ML-PBEsol gives Ca3LaTi4N8 (space group Cmm2) a bulk modulus of 142 GPa.